# Values estimated by a neural network (not simulated directly)

With ML-DFT-HSE06, we obtain for Sc2GaF9 in P-3m1 a clamped-ion dielectric permittivity ε(∞) of 2.0.
Calculations on the Ga–Y antisite pair in Y$_{3}$Ga in P4, tetragonal (charge: 0) with ML-DFT-r2SCAN yield a total energy change on exchanging the positions of two nearby atoms of 2.3 eV.
Calculations on SnO$_{2}$-ZnO-Ga$_{2}$O$_{3}$ glass (39.1 mol% ZnO and 8.7 mol% Ga$_{2}$O$_{3}$, balance SnO$_{2}$) with ML-r2SCAN+rVV10 (remark: a learned potential made the glass) yield a formation energy per atom of -1.7 eV per atom.
Calculations on amorphous Al55Hf45 oxide with ML-r2SCAN with HSE06's shift (remark: a learned potential made the glass; this method failed a lab check) yield an estimated band gap energy by the Tauc method of 5.8 eV.
Calculations on Al2TeSe in R3m with ML-HSE06+D3 yield a formation energy of -0.6 eV per atom.
Calculations on Mg$_{5}$CdGa$_{4}$Sn$_{4}$O$_{16}$ in Pc, monoclinic with ML-r2SCAN+rVV10 yield an average electron effective mass of 0.7 m₀.
With ML-r2SCAN+rVV10, we obtain for SrMg$_{2}$Se$_{3}$ in P2$_{1}$2$_{1}$2$_{1}$, orthorhombic an effective mass of holes of 1.3 m₀.
Calculations on SrO-Al$_{2}$O$_{3}$-SiO$_{2}$ glass (35.9 mol% SiO$_{2}$ and 19.8 mol% Al$_{2}$O$_{3}$, balance SrO) with ML-DFT-r2SCAN (remark: a learned potential made the glass) yield a formation energy per atom of -3.2 eV per atom.